# Surrogate-model predictions for possibly hypothetical materials (not first-principles results)

1. Pd5MgS (P4/mmm), Pd and Mg on each other's sites, charge: 0: ML-r²SCAN ΔE for site exchange of a nearby atom pair 1.78 eV
2. Sr₂Pt (No. 225), Sr–Pt exchange defect, charge: 0: ML-r²SCAN ΔE for site exchange of a nearby atom pair 4.94 eV
3. Mn5Ge (P21/m), Ge and Mn on each other's sites, charge: 0: ML-r²SCAN ΔE for site exchange of a nearby atom pair 0.56 eV
4. ordered Ba₀.₅Sr₀.₅CdTeSe (No. 160), Cd–Ba exchange defect, charge: 0: ML-r²SCAN+rVV10 ΔE for site exchange of a nearby atom pair 1.29 eV
5. Y5Co2S12 (C2/m), Co and Y on each other's sites, charge: 0: ML-r²SCAN ΔE for site exchange of a nearby atom pair 2.22 eV
6. C₂H₆MgN₈O₄ (No. 15), N–O exchange defect, charge: 0: ML-r²SCAN+rVV10 ΔE for site exchange of a nearby atom pair 2.68 eV
7. Cu₂Cr₃TiS₈ (No. 152), Cr–Ti exchange defect, charge: 0: ML-r²SCAN ΔE for site exchange of a nearby atom pair -0.07 eV
8. Ni3WO6 (R3), W and Ni on each other's sites, charge: 0: ML-r²SCAN+U ΔE for site exchange of a nearby atom pair 3.01 eV
9. Ba2Sm2Mn4O11 (Ibam), Sm and Ba on each other's sites, charge: 0: ML-r²SCAN ΔE for site exchange of a nearby atom pair 1.16 eV
10. Np2O2BrCl (P4mm), Cl and Br on each other's sites, charge: 0: ML-r²SCAN ΔE for site exchange of a nearby atom pair 0.15 eV
11. ZnGa₃Sn (No. 11), Sn–Ga exchange defect, charge: 0: ML-r²SCAN ΔE for site exchange of a nearby atom pair 0.15 eV
12. Ti2BN (P4/mmm), B and N on each other's sites, charge: 0: ML-r²SCAN ΔE for site exchange of a nearby atom pair 0.70 eV